At the ML-r2SCAN level, PdPt2Sn4 (C2/m) shows a predicted band gap of 0.00 eV.
At the ML-r2SCAN level, CaK7Na3Sb4 (R3m) shows a predicted band gap of 1.35 eV.